At the ML-DFT (r2SCAN) level, Ni with Hg in solid solution (600 K) shows a free energy of segregation to grain boundaries of -0.8 eV.
According to ML-DFT (r2SCAN), Al3Pd2Ca2Si (#8) has an estimated band gap of 0.0 eV.
According to ML-DFT (r2SCAN), Ta2Co3Ga (P63/mmc) has a plasma frequency of 2.7 eV.
At the ML-r2SCAN+rVV10 with HSE06 band edges level, cubic CaS(100) on orthorhombic PbZrO3(001) shows a valence offset (film less substrate) of 1.1 eV.
At the ML-DFT (r2SCAN) level, AuPd2Mg8 (#71) shows a formation energy of -0.4 eV/atom.
According to ML-DFT (r2SCAN), Ni3Be on an a-HfO2 substrate (remark: a learned potential made the glass; this method failed a lab check) has an effective work function of 4.2 eV.
According to ML-r2SCAN+rVV10, the (011) surface plane of Zn3SiAs2S2 (#2) has an ionization potential of 5.5 eV.
According to ML-r2SCAN+rVV10, amorphous SrO/P2O5-doped B2O3 (14.8 mol% SrO and 9.3 mol% P2O5) (remark: a learned potential made the glass) has a formation energy of -2.6 eV/atom.
According to ML-r2SCAN+rVV10, CoLa6Sb2Se3 (#12) has a plasma frequency of 1.8 eV.
At the ML-DFT (r2SCAN) level, the (Ir_As + As_Ir) defect complex in Mg5Ag3As7Ir7 (#221) (charge: 0) shows an energy to exchange two nearby atoms of 2.0 eV.
At the ML-DFT (r2SCAN) level, BaYAl4 (F-43m) shows a plasma frequency of 4.1 eV.
According to ML-r2SCAN+rVV10, double-layer ZnSeO3(H2O) (remark: this method failed a lab check) has a work of separation of 0.27 J/m².
At the ML-DFT (PBEsol) level, Be13Gd (#226) shows a resistivity at 300 K of 15 μΩ cm.
According to ML-DFT (r2SCAN), NiMoSi (#216) (remark: without LO-TO splitting) has a highest zone-center phonon of 366 cm-1.
According to ML-r2SCAN+rVV10, the (210) surface plane of Cd4MgS5 (#82) has an ionization potential of 6.4 eV.
According to ML-r2SCAN+rVV10, amorphous Zr77Co23 oxynitride with 19% N (remark: a learned potential made the glass) has a Young's modulus of 138 GPa.
According to ML-hybrid DFT (HSE06), CoLi3O3 (#2) has an electronic permittivity of 3.5.
At the ML-r2SCAN+rVV10 level, an orthorhombic CaCl2(010)/tetragonal SnO2(100) stack, fit 3 (remark: this method failed a lab check) shows a work of separation of 0.9 J/m².
According to ML-r2SCAN+rVV10, a-ZrO2-Ta2O5-HfO2 (molar ratio 70.5:15.6:13.9) (remark: a learned potential made the glass) has a formation energy of -3.5 eV/atom.
At the ML model of a dielectric-dependent hybrid + spin-orbit coupling level, the Sr0.5Pb0.5ZrO3–KTaO3 heterointerface, pseudomorphic on AgSbO3(001) (remark: this method failed a lab check) shows a hole barrier from the first layer into the second of 1.3 eV.
At the ML-hybrid DFT (HSE06) level, SbSe5As (#3) (remark: without LO-TO splitting) shows a highest zone-center phonon of 296 cm-1.
At the ML-DFT (r2SCAN) level, KBF4 (P3121) shows an electron effective mass of 0.7 m_e.
According to ML-DFT (r2SCAN), Ag2Li5As (#123) has a formation energy of -0.4 eV/atom.
At the ML-DFT (r2SCAN) level, PdGa7In12La7Ca (#38) shows a plasma frequency of 2.6 eV.
At the ML-r2SCAN with hybrid band edges level, a GaAs channel with an a-Lu0.7Ti0.3O1.65 dielectric (remark: a learned potential made the glass; this method failed a lab check) shows an electron barrier of 1.7 eV.
At the ML-r2SCAN+rVV10 level, Mg3BeIn6Au3S10 (P3m1) shows an estimated band gap of 0.0 eV.
At the ML-r2SCAN+rVV10 with HSE06 band edges level, the NaCl(110)/Ni(001) interface shows an electron barrier of 2.3 eV.
According to ML-DFT (r2SCAN), Ni9YCa2 (#123) has an estimated band gap of 0.0 eV.
According to ML-r2SCAN+rVV10, the (001) surface of Ta2Ag15Sb3O20 (P4122) has an ionization potential of 5.5 eV.
At the ML-r2SCAN+rVV10 level, Tl7Sr8NaTe4Se28 (#149) shows an electron effective mass of 0.4 m_e.
At the ML-r2SCAN+rVV10 with HSE06 band edges level, cubic KCl(100) on orthorhombic Ta3N5(001) shows a valence offset (film less substrate) of -2.8 eV.
According to ML-HSE06 + spin-orbit coupling, ZnSe0.4375Te0.5625/ZnTe on Hg0.6875Zn0.3125Se(001) (remark: this method failed a lab check) has a hole barrier from the first layer into the second of -0.3 eV.